Surrogate-model predictions

Q: What does ML-r²SCAN+rVV10 give for the ThN(111) (Fm-3m)/AgInO2(01-12) (R-3m) interface (remark: this method failed a lab check: work of separation)?
A: The work of interfacial separation is 4.55 J/m2.

Task: estimate the ML-r²SCAN+rVV10 result for the Y5Si3(10-10) (P63/mcm)/NaMgAs(101) (P4/nmm) interface (remark: this method failed a lab check: work of separation).
Answer: work of interfacial separation 1.48 J/m2

Task: estimate the ML-r²SCAN+rVV10 result for Pmc21 ScAlN2(010) [wurtzite (10-10)] on P41212 SiO2(101).
Answer: work of interfacial separation 2.94 J/m2

Task: estimate the ML-r²SCAN+rVV10 result for P63/mmc Ti2GaN(0001) on Pm-3n Nb3Te(110).
Answer: work of interfacial separation 4.16 J/m2

Task: estimate the ML-r²SCAN+rVV10 result for the Ta2Se(001) (P4/nmm)/SrRuO3(010) (Pnma) interface.
Answer: work of interfacial separation 0.72 J/m2

Q: What does ML-r²SCAN+rVV10 give for the NiSb(10-10) (P63/mmc)/KBiS2(11-20) (R-3m) interface (remark: this method failed a lab check: work of separation)?
A: The work of interfacial separation is 0.44 J/m2.

Task: estimate the ML-r²SCAN+rVV10 result for P63/mcm Sc5Si3(0001) on P63/mcm Sc5Ge3(0001).
Answer: work of interfacial separation 3.22 J/m2

Task: estimate the ML-r²SCAN+rVV10 result for I4/mmm WSi2(001) on P4/nmm LaOCl(001) (remark: this method failed a lab check: work of separation).
Answer: work of interfacial separation 0.33 J/m2

Task: estimate the ML-r²SCAN+rVV10 result for the PrPt2(100) (Fd-3m)/Pd2Ge(10-10) (P-62m) interface.
Answer: work of interfacial separation 3.16 J/m2

Task: estimate the ML-r²SCAN+rVV10 result for the NbRu(110) (P4/mmm)/Hf2Si(211) (I4/mcm) interface.
Answer: work of interfacial separation 4.66 J/m2

Task: estimate the ML-r²SCAN+rVV10 result for the NbP(001) (I41md)/Sr3BiN(100) (Pm-3m) interface (remark: this method failed a lab check: work of separation).
Answer: work of interfacial separation 1.71 J/m2

Task: estimate the ML-r²SCAN+rVV10 result for the Cs2PtCl6(111) (Fm-3m)/CaMg2Bi2(0001) (P-3m1) interface.
Answer: work of interfacial separation 0.56 J/m2

Task: estimate the ML-r²SCAN+rVV10 result for the ScB12(110) (Fm-3m)/Ti2GaN(10-10) (P63/mmc) interface.
Answer: work of interfacial separation 2.63 J/m2

Task: estimate the ML-r²SCAN+rVV10 result for Rh(111) on MgAl2O4(001) (spinel structure) (remark: this method failed a lab check: a work of adhesion's change between two substrates).
Answer: work of separation (WoS) 1.13 J/m2

Task: estimate the ML-r²SCAN+rVV10 result for the PdCoO2(0001) (R-3m)/V3B2(100) (P4/mbm) interface.
Answer: work of interfacial separation 5.56 J/m2

Q: What does ML-r²SCAN+rVV10 give for the V3Sn(111) (Pm-3n)/Th3N4(0001) (R-3m) interface (remark: this method failed a lab check: work of separation)?
A: The work of interfacial separation is 3.19 J/m2.

Task: estimate the ML-r²SCAN+rVV10 result for the BaPd(010) (Cmcm)/BAsO4(100) (I-4) interface (remark: this method failed a lab check: work of separation).
Answer: work of interfacial separation 0.98 J/m2

Task: estimate the ML-r²SCAN+rVV10 result for Pnnm PtGe2(101) on C2/m TiO(20-1).
Answer: work of interfacial separation 2.37 J/m2

Task: estimate the ML-r²SCAN+rVV10 result for P63/mmc NbSe2(0001) on Fd-3m Ti2C(110).
Answer: work of interfacial separation 2.67 J/m2

Q: What does ML-r²SCAN+rVV10 give for the PrCd(111) (Pm-3m)/ErMg(111) (Pm-3m) interface?
A: The work of interfacial separation is 2.48 J/m2.

Q: What does ML-r²SCAN+rVV10 give for the LuPd(111) (Pm-3m)/Pt(100) (Fm-3m) interface?
A: The work of interfacial separation is 4.67 J/m2.

Q: What does ML-r²SCAN+rVV10 give for Y(0001) on MgF2(101) (remark: this method failed a lab check: a work of adhesion's change between two substrates)?
A: The work of separation (WoS) is 0.9 J/m2.

Task: estimate the ML-r²SCAN+rVV10 result for the Ag3Sn(100) (Pmmn)/Hf3Te2(001) (I4/mmm) interface.
Answer: work of interfacial separation 0.57 J/m2

Task: estimate the ML-r²SCAN+rVV10 result for F-43m GaAs(111)B on P-3m1 Mg3Sb2(0001).
Answer: work of interfacial separation 1.29 J/m2

Task: estimate the ML-r²SCAN+rVV10 result for P-31m Ta2N(10-10) on Pm-3m TbMg(110).
Answer: work of interfacial separation 2.82 J/m2

Task: estimate the ML-r²SCAN+rVV10 result for Pm-3m HfRu(100) on P63/mmc Ti2GaN(10-10).
Answer: work of interfacial separation 2.92 J/m2

Task: estimate the ML-r²SCAN+rVV10 result for the FeSn(0001) (P6/mmm)/Mg(10-10) (P63/mmc) interface.
Answer: work of interfacial separation 2.11 J/m2

Q: What does ML-r²SCAN+rVV10 give for the PbTiO3(100) (Pm-3m)/ZrSe3(001) (P21/m) interface?
A: The work of interfacial separation is 0.5 J/m2.

Q: What does ML-r²SCAN+rVV10 give for the ScPd3(100) (Pm-3m)/Ca3WO6(001) (P21/c) interface (remark: this method failed a lab check: work of separation)?
A: The work of interfacial separation is 2.15 J/m2.

Q: What does ML-r²SCAN+rVV10 give for the Ba3V2O8(01-12) (R-3m)/CuInSe2(110) (I-42d) interface?
A: The work of interfacial separation is 0.78 J/m2.

Task: estimate the ML-r²SCAN+rVV10 result for the NiSb(0001) (P63/mmc)/CuBr(110) (F-43m) interface (remark: this method failed a lab check: work of separation).
Answer: work of interfacial separation 1.4 J/m2

Task: estimate the ML-r²SCAN+rVV10 result for Fm-3m Co2MnGe(100) on R-3m Sr2NBr(0001) (remark: this method failed a lab check: work of separation).
Answer: work of interfacial separation 0.68 J/m2